Machine-learning estimates, not calculations

Calculations on lead(001)/zinc metatitanate (0001) with ML-r2SCAN+rVV10 (remark: this method failed a lab check: a work of adhesion's change between two substrates) yield an ideal work of separation (W_sep) of 0.59 J m⁻².